Machine-learning estimates, not calculations

With ML-HSE06, we obtain for B on Hf's site next to Ba on Hf's site in monoclinic HfO2 (remark: shallow levels aren't counted) a thermodynamic 0/-1 level above the valence band of 0.9 eV.